Estimates from a network trained on simulations for known or invented materials (not simulated directly)

According to ML-r²SCAN, Y7TiPd24N4 (P2/m) has an ω_p of 2.44 eV.

At the ML-r²SCAN level, the (110) surface of Sc2Zr2CBi2 (I4/mmm) shows a vacuum work function of 3.30 eV.

According to ML-r²SCAN, tetragonal La2MgNV (P4/mmm) (remark: without LO-TO splitting) has an ω_max(Γ) of 443 cm^-1.

At the ML-r²SCAN+rVV10 level, the Re (0001)/ZrSi2 (111) interface (remark: this method failed a lab check) shows a work of separation of 3.86 J/m^2.

According to ML-r²SCAN, the (100) facet of orthorhombic KN8Na3Nb4 (Pbca) has an ionization potential of 3.45 eV.

According to ML-r²SCAN, amorphous Fe-B-W-Cr (30 at.% B, 20 at.% W and 6 at.% Cr, balance Fe) (remark: a learned potential made the glass; the modulus is about 15% above a fully relaxed glass's) has an E of 215 GPa.

According to ML-r²SCAN, La₀.₆₁Si₀.₃₅Ge₀.₀₄O₁.₂₁₂N₀.₃₂₂ glass (remark: a learned potential made the glass) has a static relative permittivity of 19.1.

At the ML-r²SCAN level, amorphous Ti-Nb-Si-Fe (26 at.% Nb, 16 at.% Si and 7 at.% Fe, balance Ti) (remark: a learned potential made the glass; the modulus is about 15% above a fully relaxed glass's) shows an E of 122 GPa.

According to ML-r²SCAN, orthorhombic Al2Cu8Hf2Ni4Zn3 (Pnma) has an ω_p of 3.43 eV.

According to ML-r²SCAN, rhombohedral La5Sc10Si12 (R3m) has an electron-phonon resistivity at 300 K of 176 micro-ohm cm.

According to ML-r²SCAN, monoclinic CuF8GaSc (Pm) has a heat of formation of -3.09 eV per atom.

According to ML-r²SCAN+rVV10, SnS monolayer contacted by TaS2 has an unrelaxed work of separation W_sep of 0.44 J/m^2.